ML-HSE06 gives amorphous Si57Te43 (remark: a learned potential made the glass) a predicted E_gap (excl. tail states) of 1.68 eV.